Values estimated by a neural network for known or invented materials.

formula  functional  remark  predicted optical band gap (Tauc) [eV]
a-Al0.4Hf0.35Si0.25O1.8  ML-r2SCAN with HSE06's shift  a learned potential made the glass; this method failed a lab check  5.96